Estimates, from a fitted model

For each compound: ML-estimated energy gap [electronvolts]; ML-estimated indentation hardness [HV]
LaPN2O: 4.74, 1031
SO: 3.51, 165
In2Cd0.1Hg0.9Se4: 1.33, 151
Rh2Se3: 0.53, 530
La2.85Nd0.15InGe0.5S7: 2.51, 360
Rb0.97Ag0.03CaF3 (Pm-3m, no. 221): 9.38, 121
Mg2NaCu3S5: 1.39, 193
As0.9Mn0.1: 0.67, 319